Output of a DFT surrogate for real and hypothetical materials (not first-principles results)

We ran ML-r2SCAN+rVV10 on Al3 Ca2 In6 P13 [I-4m2, tetragonal] (remark: without LO-TO splitting) and found that its highest phonon wavenumber at q = 0 (without LO–TO splitting) is 467 cm-1. When Bi3 Ga1 Ni3 Ti3 Zn1 [P21, monoclinic] is calculated with ML-r2SCAN+rVV10, the shear modulus of elasticity is 60 GPa. We ran ML-PBEsol on a (110)-oriented Mg4 Pd1 Zn1 surface [I422, tetragonal] and found that its surface formation energy is 1.0 J m⁻². We ran ML-r2SCAN on Fe2 Nb4 Pd1 Rh1 V2 [P42/nnm, tetragonal] and found that its bulk elastic modulus is 183 GPa. We ran ML-r2SCAN+rVV10 on HfMo2 (111) (Fd-3m) on top of CaS (100) (Fm-3m) (remark: this method failed a lab check) and found that its ideal work of separation (W_sep) is 1.5 J m⁻². We ran ML-r2SCAN on a (001)-oriented N3 O2 P1 Si1 Th1 surface [P21/c, monoclinic] (from the bulk band edges) and found that its ionization energy is 6.0 eV. When In on Cd's site in AgCd2AlS4 [I-42m] is calculated with ML-DD-RSH-CAM (remark: further charges may be stable), the (+1/0) defect level above the top of the valence band is 3.0 eV. When As2 Bi3 P5 S20 [P-1, triclinic] is calculated with ML-r2SCAN+rVV10, the average electron effective mass is 1.5 mₑ. When the Hf3Al–amorphous ZrO2 interface is calculated with ML-r2SCAN (remark: a learned potential made the glass), the unrelaxed Wad is 4.0 J m⁻². We ran ML-r2SCAN+rVV10 on a (110)-oriented Bi1 O1 Sb1 Sr4 surface [I4mm, tetragonal] (from the bulk band edges) and found that its ionization energy is 2.5 eV. We ran ML-r2SCAN+rVV10 on amorphous Al42Si29La29 oxide (remark: a learned potential made the glass) and found that its volumetric mass density is 4.0 g/cc. We ran ML-r2SCAN+rVV10 on the (01-15) surface of ScZn7 [R-3m] and found that its vacuum work function is 4.2 eV. We ran ML-r2SCAN with HSE06's shift on amorphous Hf53La37Co10 oxide (remark: a learned potential made the glass; this method failed a lab check) and found that its estimated E_Tauc is 4.6 eV. We ran an ML model of a dielectric-dependent hybrid+SOC on the β-(AlxGa1−x)2O3 (x = 0.375)–β-(AlxIn1−x)2O3 (x = 0.75) heterointerface, pseudomorphic on β-Ga2O3(−201) (remark: this method failed a lab check) and found that its conduction band offset ΔEc (positive if lower in β-Al0.75Ga1.25O3) is 0.4 eV. When CaSr2SnS4 [Imma] is calculated with ML-r2SCAN+rVV10, the formation energy from the elements is -2.0 eV atom⁻¹. When an YCu2/4H-SiC (000-1) Schottky junction is calculated with ML-r2SCAN with HSE06 band edges (remark: this method failed a lab check), the n-type SBH is 2.1 eV. We ran ML-r2SCAN on Ir1 Rh1 Zn2 [Cm, monoclinic] and found that its shear modulus of elasticity is 78 GPa. We ran ML-r2SCAN on In3 Pd8 Zr1 [P3m1, trigonal] and found that its Drude plasma frequency is 3.5 eV. When Co (0001) on top of Al-terminated LiAlO2 (101) (γ-LiAlO2 type) is calculated with ML-r2SCAN+rVV10 with HSE06 band edges, the n-type SBH is 3.2 eV. We ran ML-r2SCAN with hybrid band edges on amorphous GaScO3 in contact with GaN (remark: a learned potential made the glass; this method failed a lab check) and found that its conduction band offset (GaScO3 relative to GaN) is 1.2 eV. We ran ML-r2SCAN on the In_La + La_In antisite pair in In1 La2 Sn2 [P4/mbm, tetragonal] (charge: 0) and found that its swap energy ΔE_swap for two nearby atoms is 2.0 eV. We ran ML-HSE06 on Al2 Mg1 O1 Te3 [P1, triclinic] and found that its electronic dielectric constant is 5.8. When F_S in Bi2 S1 Te2 [R-3m, rhombohedral] (in the growth that favours it most) is calculated with ML-r2SCAN+rVV10 with HSE06 band edges (remark: further charges may be stable), the ΔHf (EF = E_VBM + Eg/2) is 0.6 eV. We ran ML-r2SCAN+rVV10 on a (201)-oriented Cd4 Na1 Se5 surface [C2/m, monoclinic] and found that its surface formation energy is 0.5 J m⁻². When Va_N (q = 0) in Ge1 N14 Ni3 Th12 Ti4 [P63/m, hexagonal] (N-rich) is calculated with ML-r2SCAN, the energy of formation is 3.5 eV. When Ni9 Rh1 Sc2 [P4/mmm, tetragonal] is calculated with ML-r2SCAN, the bulk elastic modulus is 178 GPa. When crystalline Mo3Ga on amorphous ZrO2 is calculated with ML-r2SCAN (remark: a learned potential made the glass), the unrelaxed Wad is 2.3 J m⁻². We ran ML-r2SCAN on Al1 Ni4 Sc5 [P4/mmm, tetragonal] and found that its formation energy from the elements is -0.5 eV atom⁻¹. We ran ML-r2SCAN with HSE06 band edges on Va_In in Al1 Ge1 In3 Li1 Sb3 [P1, triclinic] (remark: further charges may be stable) and found that its (+1/0) defect level above the top of the valence band is 0.3 eV. When C on H's site in Ba6H3I2Br4F3 [P21/c] is calculated with ML-r2SCAN with HSE06 band edges (remark: further charges may be stable), the (0/-1) defect level above the top of the valence band is 2.7 eV. We ran ML-HSE06 on Cs10Ag2PbSe2O5 [P1] and found that its electronic dielectric constant is 3.7. When the (001) surface of Li2MgGeS4 [I-4] is calculated with ML-r2SCAN, the surface formation energy is 0.7 J m⁻².